Estimates, from a fitted model

For each compound: ML-estimated bandgap [electron volts]; ML-estimated shear modulus [GPa]; ML-estimated bulk modulus B [GPa]
K1.25Cr1.8125Bi5.4375Pb3.5Se15 0.41 18.9 41.6
Li0.25K0.75Ge2N3 3.46 74 125
H2Hg 3.70 7.6 14.6
Eu2Hf2O7 3.44 93 180
Cu2Ru4O11 0.29 69 210
In1.6Ga0.4SnGeO6 3.19 37.9 95
CaBr0.2Cl1.8 7.26 12.3 26.6
Al1.9Cu0.1O3 4.44 123 220
BCd2SbSe5 1.84 13.3 31.1
SrSn0.77Al0.23O3 4.30 84 166
Co2.8Mn0.2S4 0.41 52 106
BiMg3S7Sb 1.61 21.7 41.9
BaMn0.04Fe0.96O2 1.73 38.8 88
Br6Cs4Se [Imm2] 2.51 5.2 11.3
KBeGe3HO8 [Pnma] 5.21 33.7 55
BiMgOS 1.40 32.1 66